# ML estimates for known or invented materials (not simulated directly)

We ran an ML model of the study of adsorption in HSE06+D4 (starting from r²SCAN's structures) on the GeTeSe(101) surface (P2/m) and found that its energy of adsorption of CO from the D4-corrected HSE06 hybrid functional is -0.22 eV.
When InGaP$_{2}$(110) covered by IrO$_{2}$ is calculated with ML-r2SCAN, the specific interfacial energy is -2.72 J/m^2.
We ran ML-r²SCAN+U+rVV10 on NaSrBeCl6 (C2) and found that its average electron effective mass is 13.1 m_0.
When the PtZn$_{3}$(105) surface (I4/mmm) is calculated with ML-r2SCAN, the WF is 4.55 eV.
We ran ML-r2SCAN on amorphous Zr30Hf29La25Ti16 oxide (remark: a learned potential made the glass) and found that its static dielectric constant ε$_{0}$ is 23.0.
We ran ML-r²SCAN+rVV10 with HSE06 band edges on Ni(001) on LaOBr(001) (matlockite structure) and found that its electron barrier height is 1.42 eV.
When FePtYbO$_{6}$ (P4$_{2}$nm) is calculated with ML-r²SCAN+U, the elastic shear modulus is 65 GPa.
When a Co$_{2}$FeGa(110) (Fm$\bar{3}$m)/PdGa(110) (P2$_{1}$3) stack is calculated with ML-r²SCAN+rVV10 (remark: this method failed a lab check), the work of separation per unit area is 3.29 J/m^2.
We ran ML-r²SCAN+rVV10 with HSE06 band edges on P4/nmm SmSF(001) on P4/nmm PbClF(001) (remark: 4f levels left out) and found that its VBM of SmSF relative to PbClF is 1.28 eV.
When SiO$_{2}$(01$\bar{1}$1) (P3$_{2}$21) covered by MgCN$_{2}$(01$\bar{1}$2) (R$\bar{3}$m) is calculated with ML-r²SCAN+rVV10 with HSE06 band edges, the VBM of MgCN$_{2}$ relative to SiO$_{2}$ is 2.23 eV.
When Pm-3m ScPt(111) on Ia-3 Gd2O3(110) is calculated with ML-r²SCAN+rVV10 with HSE06 band edges (remark: this method failed a lab check; 4f levels left out), the electron barrier height is 1.22 eV.
We ran ML-r2SCAN on the ZrNb$_{2}$C$_{2}$(01$\bar{1}$8) surface (R$\bar{3}$m) and found that its surface formation energy is 2.42 J/m^2.
When Ra$_{3}$Ca$_{3}$SiGe$_{2}$S$_{12}$ (C2/c) is calculated with ML-r²SCAN+rVV10, the effective mass of a hole (m*$_{h}$) is 2.72 m_0.
When amorphous Sn-Mg-O (cation ratio Sn:Mg = 77:23) is calculated with ML-r²SCAN+rVV10 (remark: a learned potential made the glass), the Young's modulus is 130 GPa.
When amorphous Si-B-Ge-O (cation ratio Si:B:Ge = 68:25:7) is calculated with ML-r²SCAN+rVV10 (remark: a learned potential made the glass), the Young's modulus is 50.5 GPa.
We ran ML-HSE06 on Dy$_{3}$O$_{4}$I (P4/mmm) (remark: 4f levels left out) and found that its predicted electronic band gap is 4.05 eV.
When KO2 (P2/m) is calculated with ML-r2SCAN (remark: without LO-TO splitting), the top zone-centre optical mode is 1165 cm-1.
When RbTaPt$_{2}$Pb$_{2}$I$_{18}$ (R$\bar{3}$) is calculated with ML-r2SCAN, the electronic contribution to the dielectric constant from r2SCAN is 6.63.
We ran ML-PBEsol on EuCr$_{6}$FeNiN$_{5}$ (P4$_{2}$/mmc) and found that its elastic shear modulus is 118 GPa.
We ran ML-r2SCAN on Ca$_{2}$ZnPtO$_{5}$ (Ima2) and found that its incompressibility is 135 GPa.
When Rb2WO3(TeO3) (P-43m) is calculated with ML-r2SCAN, the average electron effective mass is 2.24 m_0.
We ran ML-r2SCAN on the CaSe$_{4}$O$_{9}$(110) surface (C2/c) and found that its surface formation energy is 0.25 J/m^2.
When Ge(110) covered by CrSi is calculated with ML-r2SCAN, the specific interfacial energy is 1.61 J/m^2.
We ran ML-r2SCAN on CuCrIrO6 (P-31c) and found that its formation energy from the elements is -1.13 eV atom⁻¹.